{"formula": "Zn2La2O5", "sg": "Ima2", "case": "(010) surface", "xc": "ML-r2SCAN", "valence band maximum below the vacuum level [eV]": 5.33}
{"formula": "iron thiogermanate(001)", "sg": "I-42m, no. 121", "xc": "ML-r2SCAN+rVV10", "valence band maximum below the vacuum level [eV]": 5.57}
{"formula": "BaGd2Se4", "sg": "Pnma", "case": "(010) surface", "xc": "ML-r2SCAN+rVV10", "valence band maximum below the vacuum level [eV]": 5.10}
{"formula": "Pb2Ta2O7", "sg": "Cmcm", "case": "(130) surface", "xc": "ML-r2SCAN", "valence band maximum below the vacuum level [eV]": 5.80}